Ba3Zr on an a-ZrO2 substrate; ML-DFT (r2SCAN) (remark: a learned potential made the glass); unrelaxed work of separation 3.09 J/m²
crystalline WTiN2 on an a-ZrO2 substrate, interfacial oxygen 7 nm⁻²; ML-DFT (r2SCAN) (remark: a learned potential made the glass); unrelaxed work of separation 4.44 J/m²
TaTl on amorphous ZrO2; ML-DFT (r2SCAN) (remark: a learned potential made the glass); unrelaxed work of separation 0.61 J/m²
ScTa on amorphous HfO2 with 7 O/nm² between them; ML-DFT (r2SCAN) (remark: a learned potential made the glass); unrelaxed work of separation 3.42 J/m²
Pt3Ba on an a-Al2O3 substrate; ML-DFT (r2SCAN) (remark: a learned potential made the glass); unrelaxed work of separation 1.24 J/m²
crystalline Si3WC4 on an a-Al2O3 substrate; ML-DFT (r2SCAN) (remark: a learned potential made the glass); unrelaxed work of separation 1.62 J/m²
AgFe on an a-Al2O3 substrate; ML-DFT (r2SCAN) (remark: a learned potential made the glass); unrelaxed work of separation 0.50 J/m²
V3Bi on an a-Al2O3 substrate; ML-DFT (r2SCAN) (remark: a learned potential made the glass); unrelaxed work of separation 0.40 J/m²
La3Sc on an a-SiO2 substrate; ML-DFT (r2SCAN) (remark: a learned potential made the glass); unrelaxed work of separation 3.11 J/m²
Os3Au on an a-HfO2 substrate; ML-DFT (r2SCAN) (remark: a learned potential made the glass); unrelaxed work of separation 1.15 J/m²
Tl3W on an a-SiO2 substrate; ML-DFT (r2SCAN) (remark: a learned potential made the glass); unrelaxed work of separation 0.14 J/m²
Tl3Pt on amorphous ZrO2 with 7 O/nm² between them; ML-DFT (r2SCAN) (remark: a learned potential made the glass); unrelaxed work of separation 2.33 J/m²